Estimated by a model fitted to DFT

| formula | space group | case | method | remark | result |
|---|---|---|---|---|---|
| wurtzite GaN | - | 1NN complex of Be on the Ga sublattice with the Y_Ga substitutional defect | ML-predicted HSE06 | shallow levels aren't counted | energy of the 0/-1 transition above the valence band top 0.57 eV |
| α-quartz SiO2 | P3221 | nearest-neighbor pair of interstitial K and an Y atom occupying a Si site | ML-HSE06 | shallow levels aren't counted | transition level above valence band (+2/+1) 0.36 eV |
| Hf0.5Zr0.5O2 in hafnia's polar orthorhombic form, with Hf and Zr in alternate (001) planes | - | first-neighbour pair formed by S at a site normally held by O and the B-on-Zr substitution | surrogate HSE06 | shallow levels aren't counted | thermodynamic charge transition level (+7/+5) from the valence band 0.94 eV |
| monoclinic Ga2O3 | - | As at a site normally held by O with Cl substituting for O as its nearest neighbour | ML-predicted HSE06 | shallow levels aren't counted | +4/+2 level, VBM-referenced 1.41 eV |
| monoclinic HfO2 | - | Cu_i interstitial paired with interstitial nitrogen | ML-HSE06 | shallow levels aren't counted | 0/-2 level, VBM-referenced 3.47 eV |
| α-Al2O3 | R-3c | tin in place of one aluminum atom beside a C_Al substitution | ML-estimated HSE06 | shallow levels aren't counted | -3/-4 level relative to the VBM 6.58 eV |
| anatase TiO2 | I41/amd | vacant Ti site beside C substituting for O | ML-predicted HSE06 | shallow levels aren't counted | (+2/0) level measured from the valence band maximum 2.98 eV |
| bixbyite Y2O3 | - | single Cu interstitial next to W substituting for Y | ML-predicted HSE06 | shallow levels aren't counted | thermodynamic charge transition level (+2/+1) from the valence band 4.06 eV |
| bulk hexagonal BN | - | Ba_B-V_B pair | ML-estimated HSE06 | shallow levels aren't counted | location of ε(-2/-3) above the valence band edge 4.86 eV |
| c-Si | - | first-neighbour pair formed by an interstitial Cu atom and P substituting for Si | ML-estimated HSE06 | shallow levels aren't counted | energy of the +1/0 transition above the valence band top 0.74 eV |
| monoclinic ZrO2 | P21/c | single Sr atom replacing Zr as a nearest neighbour of As at a site normally held by O | ML-HSE06 | shallow levels aren't counted | ε(+1/0) above the valence band maximum 2.59 eV |
| wurtzite AlN | - | Sr_Al substitution beside P replacing an Al atom | ML-estimated HSE06 | shallow levels aren't counted | ε(+2/+1) − E_V 0.44 eV |
| rutile SnO2 | P42/mnm | C on O's site next to interstitial Co | surrogate HSE06 | shallow levels aren't counted | position of the +8/+6 level above the VBM 0.68 eV |
| 4H-SiC | - | P on C's site next to interstitial Cu | ML-predicted HSE06 | shallow levels aren't counted | location of ε(+2/0) above the valence band edge 2.13 eV |
| rutile GeO2 | - | Fe on Ge's site next to interstitial Cr | surrogate HSE06 | shallow levels aren't counted | transition level above valence band (+2/+1) 1.79 eV |
| zinc-blende CdTe | - | complex of a Ga_Te substitution and La in place of one Cd atom | estimated HSE06 | shallow levels aren't counted | thermodynamic +2/+1 level above the valence band 0.07 eV |
| C | Fd-3m | H on the C sublattice as a nearest neighbour of one C atom in an interstitial position | ML-predicted HSE06 | shallow levels aren't counted | transition level above valence band (0/-1) 3.02 eV |
| 2H-WSe2 | P63/mmc | nearest-neighbour configuration of interstitial Mn and interstitial H | ML-HSE06 | shallow levels aren't counted | transition level above valence band (+1/0) 1.04 eV |
| fluorite CaF2 | - | extra F atom between lattice sites and S occupying one F site side by side | ML-estimated HSE06 | shallow levels aren't counted | location of ε(0/-1) above the valence band edge 5.05 eV |
| zinc-blende ZnTe | - | Cl-on-Te substitution immediately neighbouring one Co atom in an interstitial position | estimated HSE06 | shallow levels aren't counted | ε(0/-1) referenced to the valence band edge 2.24 eV |
| ceria (CeO2) | Fm-3m | single Co interstitial with F on the O sublattice as its nearest neighbour | ML-HSE06 | shallow levels aren't counted | ε(+1/0) − E_V 3.25 eV |
| wurtzite ZnO | - | nearest-neighbour configuration of Ta occupying one Zn site and the Li_Zn substitutional defect | ML-HSE06 | shallow levels aren't counted | transition level above valence band (+2/+1) 2.2 eV |
| A-La2O3 | - | first-neighbour pair formed by Sc substituting for La and an extra Cr atom between lattice sites | surrogate HSE06 | shallow levels aren't counted | transition level above valence band (-1/-2) 5.02 eV |
| bixbyite Sc2O3 | - | 1NN complex of the Zr_Sc substitutional defect with one Fe atom in an interstitial position | estimated HSE06 | shallow levels aren't counted | ε(+1/0) referenced to the valence band edge 5 eV |